ML estimates for known or invented materials (not calculations):

Calculations on NaLa₅Mg₄W₄O₂₄ (Cm) with ML-r2SCAN+rVV10 yield a conduction-band effective mass of 3.2 m_e.
With ML-r2SCAN+rVV10 with HSE06 band edges, we obtain for Ni on Bi's site in BiB2Se6 (P-1) (in the growth that favours it most) (remark: further charges may be stable) an E_form (E_F at midgap) of 0.93 eV.
With ML-r2SCAN+rVV10, we obtain for a-(La₂O₃)₀.₇₂₄(SiO₂)₀.₂₇₆ (remark: a learned potential made the glass) a density (d) of 5.85 g cm⁻³.
Calculations on ZrRu (Pm3̄m) with ML-DFT (r2SCAN) yield a plasma energy of 4.80 eV.